Estimates for ideal, clean interfaces

formula & functional & work of interfacial separation [J m⁻²] \\
\hline
Fm-3m Ir2P(110) on Pm-3m SrHg(110) & estimated r2SCAN+rVV10 & 2.83 \\
Ni$_3$Sn$_4$ (001)/IrO$_2$ (110) interface & estimated r2SCAN+rVV10 & 2.31 \\